Estimated by a model fitted to DFT

monoclinic hafnium oxide, Cu interstitial complexed with Hf-site W (Cuᵢ–W_Hf); ML-estimated HSE06; pairing energy (positive if bound) for neutral defects 0.96 eV